# Learned estimates of DFT results for possibly hypothetical materials (not first-principles results)

We ran ML-DFT (r2SCAN) on Sc₂Pt deposited on diamond(111) and found that its areal energy density of the interface is 2.6 J m⁻².
When WGe₂ deposited on β-Ga₂O₃(2̄01) is calculated with ML-DFT (r2SCAN), the areal energy density of the interface is 1.5 J m⁻².
We ran ML-DFT (r2SCAN) on ErAs deposited on O-terminated diamond(110) and found that its areal energy density of the interface is -1.8 J m⁻².
We ran ML-DFT (r2SCAN) on Co deposited on InAs(110) and found that its areal energy density of the interface is 1.7 J m⁻².
We ran ML-DFT (r2SCAN) on VPd₃ deposited on β-Ga₂O₃(2̄01) and found that its areal energy density of the interface is 1.2 J m⁻².
When ScIn₃ deposited on AlN(0001) is calculated with ML-DFT (r2SCAN), the areal energy density of the interface is 1.4 J m⁻².
When RhBi2 on Ge(001) is calculated with ML-DFT (r2SCAN), the areal energy density of the interface is 0.6 J m⁻².
We ran ML-DFT (r2SCAN) on ScNiGa2 on CdZnTe2(110) and found that its areal energy density of the interface is 0.5 J m⁻².